Estimated by a model fitted to DFT

| Compound | Space group | System | Functional | Migration barrier [eV] |
|---|---|---|---|---|
| SiGe | F-43m | Mn migration by the interstitial mechanism, ordered zinc-blende, charge +2 | surrogate r2SCAN meta-GGA | 0.76 |
| zinc-blende gallium monoarsenide | - | W_i diffusion, q = +2 | ML-HSE06 hybrid DFT | 1.39 |
| AlAs | F-43m | Sn migration by the interstitial mechanism, zinc-blende, charge 0 | surrogate r2SCAN meta-GGA | 1.08 |
| diamond-cubic carbon | - | Cr_i diffusion, q = +3 | ML-predicted HSE06 hybrid DFT | 2.23 |
| SiC | P63mc | Nb migration by the interstitial mechanism, 4H, charge +2 | surrogate r2SCAN meta-GGA | 2.74 |
| zinc-blende gallium(III) antimonide | - | V_Ga-mediated P_Ga diffusion, q = +1 | ML-estimated HSE06 hybrid DFT | 2.1 |
| zinc-blende ZnSe | - | V_Zn-mediated Ge_Zn diffusion, q = 0 | surrogate r2SCAN meta-GGA | 1.79 |
| rock-salt titanium(III) nitride | - | V_Ti-mediated As_Ti diffusion | ML-predicted r2SCAN meta-GGA | 3.35 |
| rutile titanium(IV) oxide | - | Fe_i diffusion, q = +2 | estimated r2SCAN meta-GGA | 1.45 |
| Si2N2O | Cmc21 | Ru migration by the interstitial mechanism, orthorhombic, charge +1 | ML-r2SCAN meta-GGA | 0.67 |
| zinc-blende indium monophosphide | - | S_i diffusion, q = -2 | ML-predicted r2SCAN meta-GGA | 1.13 |
| bixbyite scandium(III) oxide | - | Fe_i diffusion, q = +3 | ML-r2SCAN meta-GGA | 1.65 |
| bixbyite yttrium(III) oxide | - | N_i diffusion, q = -1 | ML-predicted r2SCAN meta-GGA | 1.56 |
| GaP | F-43m | Mo migration by the vacancy mechanism, zinc-blende, on Ga's site, paired with a vacancy of Ga, charge 0 | surrogate r2SCAN meta-GGA | 2.36 |
| θ-aluminium oxide | - | Cu_i diffusion, q = +2 | estimated r2SCAN meta-GGA | 0.28 |
| BAs | F-43m | Mo migration by the vacancy mechanism, zinc-blende, on B's site, paired with a vacancy of B, charge 0 | surrogate r2SCAN meta-GGA | 3.84 |
| rhombohedral yttrium oxide fluoride | - | B_i diffusion, q = +1 | ML-predicted r2SCAN meta-GGA | 1.04 |
| β-trisilicon tetranitride | - | Ta_i diffusion, q = 0 | ML-estimated r2SCAN meta-GGA | 1.05 |
| ZnO | P63mc | Y migration by the vacancy mechanism, wurtzite, on Zn's site, paired with a vacancy of Zn, charge -1 | ML-predicted HSE06 hybrid DFT | 1.36 |
| bixbyite indium sesquioxide | - | Ni_i diffusion, q = +4 | estimated HSE06 hybrid DFT | 1.6 |
| diamond-cubic elemental silicon | - | N_i diffusion, q = 0 | ML-estimated r2SCAN meta-GGA | 0.95 |
| zinc-blende cadmium(II) telluride | - | Si_i diffusion, q = +2 | ML-r2SCAN meta-GGA | 0.74 |
| GeO2 | P42/mnm | H migration by the interstitial mechanism, rutile, charge -1 | surrogate r2SCAN meta-GGA | 0.7 |
| Ga2O3 | C2/m | Ba migration by the interstitial mechanism, β-phase, charge +2 | estimated r2SCAN meta-GGA | 1.16 |